{"compound": "ZrO2", "space_group": "Pbca", "system": "Nb on Zr's site", "method": "ML-DFT-HSE06", "remark": "further charges may be stable", "(+/0) thermodynamic transition level above the valence band edge [eV]": 3.8}
{"compound": "AsNaS2", "space_group": "R-3, no. 148", "system": "substitutional nickel impurity at the sodium site (Ni_Na)", "method": "ML-r2SCAN+rVV10 with HSE06 band edges", "remark": "further charges may be stable", "(+/0) thermodynamic transition level above the valence band edge [eV]": 1.2}